Machine-learning estimates, not calculations

Q: What does surrogate r2SCAN+rVV10 give for the cubic TbZn (110)/hexagonal rhenium (10-10) interface?
A: The ideal work of separation (W_sep) is 3.7 J m⁻².